Surrogate-model predictions

alpha-SnO, complex formed by a rhenium-on-tin substitution and a magnesium-on-tin substitution by ML-predicted HSE06 hybrid DFT => pairing energy for neutral pair from neutral constituents (positive if bound) 1.32 eV
β-Si₃N₄, rhenium–carbon complex (Re_Si–C_Si) by estimated HSE06 hybrid DFT => pairing energy for (C_Si–Re_Si)⁰ from C_Si⁰ + Re_Si⁰ (positive if bound) 0.85 eV
4H-SiC, palladium–phosphorus complex (Pd_C–P_Si) by ML-estimated HSE06 hybrid DFT => pairing energy for neutral pair from neutral constituents (positive if bound) 2.56 eV
GaAs, nickel–titanium complex (Niᵢ–Ti_Ga) by estimated HSE06 hybrid DFT => pairing energy for (Ti_Ga–Niᵢ)¹⁺ from Ti_Ga¹⁺ + Niᵢ⁰ (positive if bound) 0.16 eV
monoclinic HfO₂, nitrogen–fluorine complex (Nᵢ–Fᵢ) by estimated HSE06 hybrid DFT => pairing energy for (Fᵢ–Nᵢ)⁴⁻ from Fᵢ¹⁻ + Nᵢ³⁻ (positive if bound) -0.1 eV
zinc-blende BN, silicon–hafnium complex (Si_B–Hf_B) by surrogate HSE06 hybrid DFT => pairing energy for (Hf_B–Si_B)²⁻ from Hf_B¹⁻ + Si_B¹⁻ (positive if bound) 1.61 eV
theta-Al₂O₃, silicon–calcium complex (Si_O–Ca_Al) by ML-HSE06 hybrid DFT => pairing energy for (Ca_Al–Si_O)³⁺ from Ca_Al¹⁻ + Si_O⁴⁺ (positive if bound) 3.47 eV
GaN, phosphorus–lanthanum complex (P_N–La_Ga) by estimated HSE06 hybrid DFT => pairing energy for (La_Ga–P_N)²⁺ from La_Ga¹⁺ + P_N¹⁺ (positive if bound) 0.35 eV
beta-Ga2O3 (C2/m), B on Ga's site next to F on O's site by estimated HSE06 hybrid DFT => pairing energy for (B_Ga–F_O)¹⁺ from B_Ga⁰ + F_O¹⁺ (positive if bound) 0.49 eV
monoclinic ordered Hf₀.₅Zr₀.₅O₂ (Pc), oxygen–arsenic complex (O_Hf–As_O), an ordered alloy by ML-estimated HSE06 hybrid DFT => pairing energy for (As_O–O_Hf)³⁻ from As_O¹⁻ + O_Hf²⁻ (positive if bound) 1.84 eV
ceria (CeO₂) (Fm3̄m), vacancy–nitrogen complex (V_O–N_O) by surrogate HSE06 hybrid DFT => pairing energy for (N_O–V_O)⁰ from N_O¹⁻ + V_O¹⁺ (positive if bound) 0.41 eV
InP, vacancy–yttrium complex (V_In–Y_In) by estimated HSE06 hybrid DFT => pairing energy for Fermi energy at the valence band edge (positive if bound) 0.24 eV
cassiterite (SnO₂), fluorine–strontium complex (Fᵢ–Sr_Sn) by surrogate HSE06 hybrid DFT => pairing energy for Fermi energy at the valence band edge (positive if bound) 0.84 eV
diamond-cubic Ge (Fd-3m), As on Ge's site next to Hf on Ge's site by ML-HSE06 hybrid DFT => pairing energy for neutral pair from neutral constituents (positive if bound) 0.31 eV
HfSiO4 (I41/amd), O on Hf's site next to Sr on Hf's site by ML-predicted HSE06 hybrid DFT => pairing energy for neutral pair from neutral constituents (positive if bound) 2.28 eV
Si, cobalt–chlorine complex (Coᵢ–Clᵢ) by ML-predicted HSE06 hybrid DFT => pairing energy for Fermi energy at the valence band edge (positive if bound) 0.01 eV
cubic C (Fd3̄m), nickel at an interstitial site neighboring substitutional vanadium by estimated HSE06 hybrid DFT => pairing energy for neutral pair from neutral constituents (positive if bound) 1.65 eV
α-quartz GeO2 (P3121), Hf on Ge's site next to interstitial Co by surrogate HSE06 hybrid DFT => pairing energy for neutral pair from neutral constituents (positive if bound) 0.43 eV
anatase (TiO₂), niobium–molybdenum complex (Nb_Ti–Mo_Ti) by estimated HSE06 hybrid DFT => pairing energy for neutral pair from neutral constituents (positive if bound) -0.01 eV
zinc-blende AlAs (F-43m), Fe on Al's site next to interstitial Na by ML-HSE06 hybrid DFT => pairing energy for (Fe_Al–Naᵢ)⁰ from Fe_Al¹⁻ + Naᵢ¹⁺ (positive if bound) 0.62 eV
hexagonal La₂O₃ (P3̄m1), strontium–carbon complex (Sr_La–C_O) by estimated HSE06 hybrid DFT => pairing energy for (C_O–Sr_La)³⁻ from C_O²⁻ + Sr_La¹⁻ (positive if bound) -0.49 eV
bixbyite In2O3 (Ia-3), Mo on In's site next to interstitial K by estimated HSE06 hybrid DFT => pairing energy for (Mo_In–Kᵢ)²⁺ from Mo_In¹⁺ + Kᵢ¹⁺ (positive if bound) -0.3 eV
alpha-quartz SiO₂ (P3₂21), sodium–vacancy complex (Naᵢ–V_Si) by estimated HSE06 hybrid DFT => pairing energy for neutral pair from neutral constituents (positive if bound) 5.52 eV
wurtzite AlN (P63mc), As on N's site next to As on N's site by ML-predicted HSE06 hybrid DFT => pairing energy for (As_N–As_N)²⁺ from As_N¹⁺ + As_N¹⁺ (positive if bound) 1.31 eV